Estimates, from a fitted model

For each compound: ML-estimated Debye temperature θ_D [kelvins]; ML-estimated room-temperature thermal conductivity [W/(m K)]; ML-estimated atomic volume Ω [Å³]; ML-estimated formation enthalpy [eV/atom]
BaInIr is 150, 5.5, 27, -0.41
cubic GaZn2 (Fd-3m, cubic) is 300, 64, 16.1, -0.05
Sr2CuTe0.84W0.16O6 is 390, 2.55, 12.5, -2.2
Sr3Cr2(SiO4)3 is 610, 3.70, 11.8, -3.1
SrCu2As1.71Sb0.29 is 230, 12.3, 19.5, -0.59
Na2C2Bi2O is 170, 2.23, 21, -0.33
Tc2Pd4O8 is 320, 6.4, 11.9, -1.1
Zr0.7Hf0.3 is 250, 20.4, 23, -0.06
LaOs4N12 is 420, 10.1, 11.7, 0.03
La3Al13W4 is 370, 7.7, 18.6, -0.32
VPNi2 is 420, 3.80, 11.6, -0.62
Li(FeSe)2 is 220, 2.23, 17.7, -0.62
Cu0.96Mn1.19Fe5B2 is 480, 10.9, 10.3, -0.16
monoclinic Ir2.85Pt0.15C8O8 (C2/c, monoclinic) is 230, 5.2, 16.3, -0.66
ScNiSn2 is 300, 22.8, 19.5, -0.58
Au0.44Pt0.56Te2 is 190, 1.50, 26, -0.20